These calculated values have been blurred a little, so none is exact

With approximate HSE06, we obtain for a B–vacancy defect pair (B_Ge–V_Si) in zinc-blende SiGe (an ordered alloy) (remark: at or just beyond a band edge in HSE06) an ε(−3/−2) − Ev of 0.24 eV.

With approximate HSE06, we obtain for a Ga–Li defect pair (Ga_Al–Li_Al) in wurtzite AlN an association energy (positive = bound) for p-type limit, EF = Ev of 0 eV.

Calculations on a C–C defect pair (C_Ga–C_N) in wurtzite GaN with approximate HSE06 (remark: the host may rearrange around C_Ga–C_N(+4); C_Ga–C_N(+4) may not be converged; the host may rearrange around C_Ga–C_N(+3)) yield an ε(+3/+4) − Ev of 0.58 eV.

Calculations on Al on Si's site next to interstitial C in 4H-SiC [P63mc] with approximate HSE06 yield an association energy (positive = bound) for Al_Si (q = 0) + C_i (q = +2) + h⁺ → (Al_Si–C_i) (q = +3) of 1.52 eV.

Calculations on Pt migration by the interstitial mechanism in LaAlO3 [R-3c] (rhombohedral, charge 0) with approximate r²SCAN yield a 3D migration barrier of 1.33 eV.

Calculations on B on Si's site next to B on Si's site in β-Si3N4 [P63/m] with approximate HSE06 yield an association energy (positive = bound) for B_Si (q = -1) + B_Si (q = 0) → (B_Si–B_Si) (q = -1) of 0.32 eV.

With approximate r²SCAN, we obtain for K hopping between interstitial positions in zinc-blende InP (+1 charge state) a 3D migration barrier of 0.97 eV.

With approximate r²SCAN, we obtain for Pd hopping between interstitial positions in garnet Y3Al5O12 (neutral) a 3D migration barrier of 0.42 eV.

With approximate HSE06, we obtain for an Al–Zn defect pair (Al_Ga–Zn_Ga) in beta-Ga2O3 an ε(−1/0) − Ev of 1.67 eV.

With approximate HSE06, we obtain for a Ga–Ti defect pair (Ga_Zr–Ti_Zr) in monoclinic ZrO2 (remark: the host may rearrange around Ga_Zr–Ti_Zr(+1); the host may rearrange around Ga_Zr(+1)) an association energy (positive = bound) for Ga_Zr (q = +1) + Ti_Zr (q = 0) → (Ga_Zr–Ti_Zr) (q = +1) of 0.09 eV.

With approximate r²SCAN, we obtain for diffusion of the Sn_B-V_B complex in zinc-blende BN (-2 charge state) a 3D migration barrier of 3.95 eV.

With approximate HSE06, we obtain for Mg migration by the vacancy mechanism in Al2O3 [R-3c] (corundum, on Al's site, paired with a vacancy of Al, charge -4) (remark: 1 of the search's elastic bands or relaxations gave no result, which could hide a lower path; The guest and the vacancy have formal charges of one sign, so they may repel, and be kept together only by the definition) a migration barrier in the (0 0 1) plane of 2.61 eV.

With approximate HSE06, we obtain for a Sc–vacancy defect pair (Sc_Mg–V_Mg) in rock-salt MgO an association energy (positive = bound) for p-type limit, EF = Ev of 0.05 eV.

With approximate HSE06, we obtain for Li on Zn's site next to a vacancy of In in InGaZnO4 [P2/m] (an ordered alloy) (remark: Li_Zn–v_In(-4) may not be converged; Li_Zn–v_In can rearrange into a lower defect) an ε(−4/−3) − Ev of 2.42 eV.

Calculations on a B–In defect pair (B_Si–In_Si) in diamond cubic Si with approximate HSE06 yield an association energy (positive = bound) for neutral pair from neutral constituents of 0.56 eV.

Calculations on O on F's site next to O on F's site in CaF2 [Fm-3m] with approximate HSE06 yield an association energy (positive = bound) for neutral pair from neutral constituents of 2.26 eV.

Calculations on an oxygen divacancy (V_O–V_O) in cubic Sc2O3 with approximate HSE06 yield an Ec − ε(0/+1) of 0.97 eV.

Calculations on La on Hf's site next to Y on Hf's site in monoclinic HfO2 [P21/c] with approximate HSE06 (remark: the host may rearrange around La_Hf–Y_Hf(+1); a lower state of La_Hf–Y_Hf(+1) may be missing; the host may rearrange around La_Hf(+2); the host may rearrange around Y_Hf(+1)) yield an association energy (positive = bound) for Fermi level at the host's own trapped hole's level of 1.02 eV.

With approximate HSE06, we obtain for a Bi-vacancy complex (Bi_Ge–V_Ge) in diamond-cubic Ge [Fd-3m, #227] an association energy (positive = bound) for p-type limit, EF = Ev of 1.08 eV.

With approximate HSE06, we obtain for a F–Ta defect pair (F_O–Ta_Sn) in rutile SnO2 [P42/mnm, #136] an association energy (positive = bound) for F_O (q = +1) + Ta_Sn (q = +1) → (F_O–Ta_Sn) (q = +2) of -0.07 eV.

With approximate HSE06, we obtain for a S–S defect pair (S_C–S_C) in cubic diamond (C) an association energy (positive = bound) for S_C (q = 0) + S_C (q = +1) → (S_C–S_C) (q = +1) of 0.84 eV.

With approximate HSE06, we obtain for a S–S defect pair (S_O–S_O) in α-quartz SiO2 [P3221, #154] an ε(0/+1) − Ev of 2.09 eV.

Calculations on As on B's site next to Si on B's site in cubic BAs [F-43m] with approximate HSE06 yield an ε(+2/+3) − Ev of 0.72 eV.

With approximate HSE06, we obtain for a selenium–tungsten divacancy (V_Se–V_W) in 2H-WSe2 (remark: a lower state of v_Se–v_W(-1) may be missing) an association energy (positive = bound) for V_Se (q = 0) + V_W (q = -1) → (V_Se–V_W) (q = -1) of 2.01 eV.